Learned estimates of DFT results for materials that may not exist (not first-principles results).

ML-r²SCAN+rVV10 run on La2SnS4 in C2/m, at 300 K finished: κ_lat without phonon-isotope scattering = 1.1 W/m·K
ML-DFT-r2SCAN run on Ta2O5–GeO2–Sc2O3–La2O3 glass (39.8 mol% Ta2O5, 49.6 mol% GeO2, 6 mol% Sc2O3, 4.5 mol% La2O3) (remark: a learned potential made the glass) finished: ΔEf = -2.8 eV/atom
ML-DFT-r2SCAN run on Ba2Ni5Sb4O20 in #2 finished: ε∞ = 5.9
ML-DFT-r2SCAN run on InGa3P4 in #215, Ga/In site exchange, charge: 0 finished: close anti-site pair energy = -0.1 eV
an ML model of a dielectric-dependent hybrid + SOC run on β-Ga2O3/β-Ga0.5Al1.5O3, strained to β-Ga2O3 (010) (remark: this method failed a lab check) finished: valence band offset ΔEv (positive if lower in the second layer) = 0.1 eV
an ML model of the study of adsorption in HSE06+D4 (starting from r²SCAN+rVV10's structures) run on Ga2PoSe2 in I41md, (100) surface finished: energy of adsorption of oxygen from D4-corrected HSE06 = 1.1 eV
ML-DFT-r2SCAN run on CdTiN2 in #122 finished: ε∞ = 7.7
ML-DFT-r2SCAN run on Sn2MoN4 in #62 finished: ΔHf = 0.0 eV/atom
ML-r²SCAN, quasi-harmonic to first order run on BaSrAlTaO6 in #216 finished: mean linear thermal expansion coefficient at room temperature from r2SCAN = 8 10⁻⁶/K
ML-r²SCAN+rVV10 run on Ca(111) on TaN-ended Ta2N(−12−11) (ε-Fe2N structure) (remark: this method failed a lab check) finished: interfacial work of separation = 2.1 J m-2
ML-DFT-r2SCAN run on Ta3Pd5 in #65 finished: ΔHf = -0.3 eV/atom
ML-r²SCAN with hybrid band edges run on amorphous Sn0.7Si0.3O2 on 4H-SiC (remark: a learned potential made the glass; this method failed a lab check) finished: conduction band offset ΔEc (positive if lower in the semiconductor) = -1.3 eV
ML-DFT-r2SCAN run on (0 1 0) Zr(AsO4)F surface in #12, from the bulk band edges finished: IP = 9.2 eV
ML-DFT-r2SCAN run on (1 0 5) La4Pd surface in #139 finished: electron work function = 2.9 eV
ML-DFT-r2SCAN run on Ag2ZrF8 in P-3m1 finished: estimated Eg = 0.8 eV
ML-DFT (LDA) run on (0 4 1) Hf9Te2 surface in #55 finished: surface energy γ = 1.6 J m-2